Surrogate-model predictions

According to surrogate r2SCAN+rVV10, tetragonal Sn (100) on top of tetragonal Y$_{2}$Ge$_{2}$O$_{7}$ (001) (remark: this method failed a lab check: work of separation) has a W$_{sep}$ of 0.7 J/m2. According to surrogate r2SCAN+rVV10, tetragonal FePt (001) on top of NaCl-type KH (110) (remark: this method failed a lab check: work of separation) has a W$_{sep}$ of 1.2 J/m2. According to surrogate r2SCAN+rVV10, hexagonal LiPd (0001) on top of monoclinic Pt$_{3}$Si (110) has a W$_{sep}$ of 3.44 J/m2. According to surrogate r2SCAN+rVV10, trigonal IrGe$_{4}$ (10$\bar{1}$1) on top of tetragonal HfH$_{2}$ (101) has a W$_{sep}$ of 1.94 J/m2. At the surrogate r2SCAN+rVV10 level, cubic LaSe (100) on top of orthorhombic Sr$_{2}$In$_{2}$O$_{5}$ (100) (remark: this method failed a lab check: work of separation) shows a W$_{sep}$ of 2.91 J/m2. At the surrogate r2SCAN+rVV10 level, I41/amd ScPO4(110) on Ibam SiSe2(100) shows a W$_{sep}$ of 0.18 J/m2. At the surrogate r2SCAN+rVV10 level, m-LaVO$_{4}$ (011) on top of orthorhombic Ca$_{2}$SnO$_{4}$ (111) shows a W$_{sep}$ of 1.18 J/m2. According to surrogate r2SCAN+rVV10, I4/mcm Ni2B(101) on R-3m NaYS2(10-14) (remark: this method failed a lab check: work of separation) has a W$_{sep}$ of 1.5 J/m2. At the surrogate r2SCAN+rVV10 level, hexagonal MgB$_{2}$ (10$\bar{1}$1) on top of rhombohedral Ga$_{2}$O$_{3}$ (0001) (remark: this method failed a lab check: work of separation) shows a W$_{sep}$ of 1.91 J/m2. At the surrogate r2SCAN+rVV10 level, Pm-3n Nb3Ge(100) on P4/nmm BaHI(001) (remark: this method failed a lab check: work of separation) shows a W$_{sep}$ of 0.58 J/m2. According to surrogate r2SCAN+rVV10, CrVO4-type InVO$_{4}$ (010) on top of cubic BP (111)B has a W$_{sep}$ of 1.42 J/m2. At the surrogate r2SCAN+rVV10 level, P4/mmm NbRu(110) deposited on P4/mmm K2PtCl4(201) (remark: this method failed a lab check: work of separation) shows a W$_{sep}$ of 1.11 J/m2. According to surrogate r2SCAN+rVV10, cubic CeO$_{2}$ (111) on top of tetragonal Bi$_{2}$O$_{2}$Se (112) has a W$_{sep}$ of 0.65 J/m2. At the surrogate r2SCAN+rVV10 level, Pm-3m TbMg(111) on Pm-3m YbPd(111) shows a W$_{sep}$ of 2.37 J/m2. At the surrogate r2SCAN+rVV10 level, Fm-3m NiSi2(110) on Cmcm AgCuS(110) (remark: this method failed a lab check: work of separation) shows a W$_{sep}$ of 1.49 J/m2. According to surrogate r2SCAN+rVV10, cubic AuZn (110) on top of C11b TaNi$_{2}$ (110) has a W$_{sep}$ of 3.38 J/m2. At the surrogate r2SCAN+rVV10 level, ζ-Fe2N-type V$_{2}$C (010) on top of hexagonal Cd (0001) shows a W$_{sep}$ of 2.04 J/m2. At the surrogate r2SCAN+rVV10 level, hexagonal Nb$_{2}$AlC (0001) on top of face-centered cubic Au (110) shows a W$_{sep}$ of 3.99 J/m2. According to surrogate r2SCAN+rVV10, tetragonal SnF$_{4}$ (001) on top of rhombohedral MoS$_{2}$ (0001) has a W$_{sep}$ of 0.19 J/m2. According to surrogate r2SCAN+rVV10, hexagonal Nb$_{3}$Se$_{4}$ (11$\bar{2}$0) on top of TiSi$_{2}$ (001) [Cmcm] has a W$_{sep}$ of 1 J/m2. At the surrogate r2SCAN+rVV10 level, P-3m1 Ta2C(01-11) on Fd-3m LaRh2(100) shows a W$_{sep}$ of 3.97 J/m2. At the surrogate r2SCAN+rVV10 level, cubic TaIr$_{3}$ (100) on top of cubic Ge (110) (remark: this method failed a lab check: work of separation) shows a W$_{sep}$ of 4.2 J/m2. At the surrogate r2SCAN+rVV10 level, orthorhombic ScGe (001) on top of CsCl-type TiRe (100) shows a W$_{sep}$ of 3.79 J/m2. According to surrogate r2SCAN+rVV10, tetragonal Ni$_{2}$B (101) on top of hexagonal V$_{2}$AlC (0001) has a W$_{sep}$ of 5.41 J/m2.